# Properties predicted by machine learning for real and hypothetical materials (not simulated directly)

Compound  Symmetry  Functional  ε_2^inter(1 eV)
Zr6Ta2VNi9Pt18  P2/m, no. 10  ML-r2SCAN  35.4
Y6SiP2S3  C2/m, no. 12  ML-r2SCAN  2.00